compound; theory; remark; result
Si0.8125As0.1875/Si0.09375Ge0.78125Sn0.125 heterostructure on a (001) Ge substrate; ML-HSE06 + spin-orbit coupling; this method failed a lab check; valence band offset E_v(Si0.8125As0.1875) − E_v(Si0.09375Ge0.78125Sn0.125) -0.74 eV
AlP/MgS on GaP(001); ML-HSE06 + spin-orbit coupling; this method failed a lab check; valence band offset E_v(AlP) − E_v(MgS) 1.62 eV
InGaAs (31.25% In)/InAlAs (37.5% In) heterostructure on a (001) Al0.9375Ga0.0625As substrate; ML-HSE06 + spin-orbit coupling; this method failed a lab check; valence band offset E_v(In0.3125Ga0.6875As) − E_v(In0.375Al0.625As) 0.32 eV
AlGaAs (75% Al)/AlGaAs (25% Al) heterostructure on a (001) GaAs substrate; ML-HSE06 + spin-orbit coupling; this method failed a lab check; valence band offset E_v(Al0.75Ga0.25As) − E_v(Al0.25Ga0.75As) -0.29 eV